Machine-learning estimates, not calculations

hexagonal WC(10-10) on top of rhombohedral Ba2PCl(10-14) by ML-predicted r2SCAN+rVV10 (remark: this method failed a lab check: work of separation) => ideal work of separation 1.54 J m⁻²
P4/mmm CoPt(001) on Cm ScAl3N4(010) [wurtzite (11-20)] by ML-predicted r2SCAN+rVV10 (remark: this method failed a lab check: work of separation) => ideal work of separation 2.33 J m⁻²
orthorhombic AgCu2PS4(010) on top of trigonal MgI2(01-11) by ML-predicted r2SCAN+rVV10 => ideal work of separation 0.34 J m⁻²
4H-CdBr2(0001) [4H polytype] on top of cubic Ge(111) by ML-predicted r2SCAN+rVV10 => ideal work of separation 0.35 J m⁻²
6H SiC(0001)B on P-3m1 CaO2H2(0001) by ML-predicted r2SCAN+rVV10 => ideal work of separation 1.14 J m⁻²
cubic TiRu(111) on top of orthorhombic BaGeO3(001) by ML-predicted r2SCAN+rVV10 (remark: this method failed a lab check: work of separation) => ideal work of separation 1.33 J m⁻²
Pnma Nb2C(100) on Pnma Mg2SiO4(100) by ML-predicted r2SCAN+rVV10 (remark: this method failed a lab check: work of separation) => ideal work of separation 2.48 J m⁻²
Pnma Ni2Si(001) on Pnnm CuSe2(010) by ML-predicted r2SCAN+rVV10 => ideal work of separation 2.26 J m⁻²